Task: estimate the ML-r2SCAN result for ThMn<sub>2</sub>Al<sub>6</sub>V<sub>2</sub>Sb<sub>6</sub> in Pmm2.
Answer: bulk resistivity at room temperature 85 μΩ cm

Q: What does ML-PBEsol give for LiCoAl<sub>2</sub> in Fm-3m?
A: The bulk resistivity at room temperature is 8.7 μΩ cm.